1. Na2KHTe [P4/mmm]: ML-DFT (r2SCAN) bandgap (r2SCAN, SOC not included) 3.25 eV
2. HfZn3H6Se8 [Cc, No. 9]: ML-DFT (r2SCAN) bandgap (r2SCAN, SOC not included) 2.37 eV
3. Na3Sc3SnS8 [R-3m]: ML-DFT (r2SCAN) bandgap (r2SCAN, SOC not included) 1.03 eV
4. Mg(IO3)2 [P21, No. 4]: ML-DFT (r2SCAN) bandgap (r2SCAN, SOC not included) 4.13 eV
5. Sc3SCl7 [P3m1, No. 156]: ML-DFT (r2SCAN) bandgap (r2SCAN, SOC not included) 3.32 eV
6. C20H26HgBr4O12S2 [P-1, No. 2]: ML-DFT (r2SCAN) bandgap (r2SCAN, SOC not included) 3.33 eV
7. CaP2 [I4/mcm, No. 140]: ML-DFT (r2SCAN) bandgap (r2SCAN, SOC not included) 0.50 eV
8. C2Li9CuN2S2 [P21/c]: ML-DFT (r2SCAN) bandgap (r2SCAN, SOC not included) 2.17 eV
9. GeB12C2 [C2/c, No. 15]: ML-DFT (r2SCAN) bandgap (r2SCAN, SOC not included) 2.46 eV
10. TlSr2YCl8 [P2/m, No. 10]: ML-DFT (r2SCAN) bandgap (r2SCAN, SOC not included) 4.36 eV
11. Zn4MnSe5 [P3m1]: ML-DFT (r2SCAN) bandgap (r2SCAN, SOC not included) 1.75 eV
12. Cs2CdZn2Se4 [C2/m, No. 12]: ML-DFT (r2SCAN) bandgap (r2SCAN, SOC not included) 1.86 eV
13. CsNa2Au3As2 [R32, No. 155]: ML-DFT (r2SCAN) bandgap (r2SCAN, SOC not included) 0.63 eV
14. BaCa2MoN4 [Pbca, No. 61]: ML-DFT (r2SCAN) bandgap (r2SCAN, SOC not included) 2.74 eV
15. C19H14OP [Cmc21]: ML-DFT (r2SCAN) bandgap (r2SCAN, SOC not included) 3.31 eV
16. Mg8Cd2SbSeS15 [C2/m, No. 12]: ML-DFT (r2SCAN) bandgap (r2SCAN, SOC not included) 0.34 eV
17. NbCuHg2S5 [P21/m, No. 11]: ML-DFT (r2SCAN) bandgap (r2SCAN, SOC not included) 0.63 eV
18. NaTlSrO3 [C2/c]: ML-DFT (r2SCAN) bandgap (r2SCAN, SOC not included) 1.41 eV
19. LaMoN3 [Ama2, No. 40]: ML-DFT (r2SCAN) bandgap (r2SCAN, SOC not included) 1.40 eV
20. Na3Mg2CuB2O9 [P21/m, No. 11]: ML-DFT (r2SCAN) bandgap (r2SCAN, SOC not included) 0.84 eV
21. ordered Hg0.5Zn0.5S [Pnma, No. 62]: ML-DFT (r2SCAN) bandgap (r2SCAN, SOC not included) 1.17 eV
22. BaLiScSe3 [P63/m, No. 176]: ML-DFT (r2SCAN) bandgap (r2SCAN, SOC not included) 1.65 eV
23. AlVS4 [I222, No. 23]: ML-DFT (r2SCAN) bandgap (r2SCAN, SOC not included) 0.99 eV
24. KCaYSiCl10 [P-31c, No. 163]: ML-DFT (r2SCAN) bandgap (r2SCAN, SOC not included) 4.81 eV